# Neural-network predictions for possibly hypothetical materials (not simulated directly)

## Ti<sub>2</sub>CCl<sub>2</sub>/1L-WSSe (S side down) contact
ML-r²SCAN+rVV10 with HSE06 band edges results
remark: this method failed a lab check
E<sub>c</sub> − E<sub>F</sub> at the interface: 0.72 eV

## C<sub>8</sub>H<sub>18</sub>O<sub>12</sub>U (P-1, no. 2), O monovacancy (V<sub>O</sub>), in the growth that favours it most
ML-r²SCAN with HSE06 band edges results
remark: further charges may be stable
defect formation energy with E<sub>F</sub> halfway between the VBM and CBM: 1.27 eV

## Hg<sub>3</sub>NaOs<sub>2</sub>O<sub>8</sub> (P-3m1, no. 164)
ML-DFT-HSE06 results
predicted bandgap energy: 0.41 eV

## Li2Tl2USe4 (No. 12)
ML-r²SCAN+rVV10 results
r2SCAN-BTE orientationally averaged lattice thermal conductivity at 300 K in the isotopically pure limit: 0.74 W/mK

## Ta<sub>4</sub>Mn<sub>4</sub>ZnInGa<sub>4</sub> (P4mm, no. 99)
ML-DFT-r2SCAN results
shear modulus μ: 69 GPa

## UFe4Sb12 (No. 204)
ML-DFT-r2SCAN results
predicted bandgap energy: 0.04 eV

## lead(II) orthovanadate (Pb<sub>3</sub>V<sub>2</sub>O<sub>8</sub>) (P2<sub>1</sub>/c, no. 14)
ML-DFT-r2SCAN results
optical dielectric constant calculated with r2SCAN: 4.82

## Cu<sub>2</sub>CaPbS<sub>4</sub>(001) slab (I-42m, no. 121), from the bulk band edges
ML-DFT-r2SCAN results
ionization potential (IP): 5.27 eV

## Y<sub>6</sub>Mg<sub>3</sub>Mn<sub>5</sub>SiC<sub>3</sub> (P2<sub>1</sub>/m, no. 11), neutral Mn monovacancy (V<sub>Mn</sub>), Mn-rich
ML-DFT-r2SCAN results
formation enthalpy: 1.50 eV

## TiVMo<sub>6</sub> (P4/mmm, no. 123)
ML-PBEsol + SOC results
ρ(300 K): 7.4 μΩ cm

## P6422 TaSi2(10-10) on P-3m1 Pr2O2Se(0001)
ML-r²SCAN+rVV10 with HSE06 band edges results
remark: this method failed a lab check; 4f levels left out
E<sub>c</sub> − E<sub>F</sub> at the interface: 0.89 eV

## La3NiPt (P21/m), (100) surface
ML-DFT-r2SCAN results
specific surface energy: 0.71 J/m^2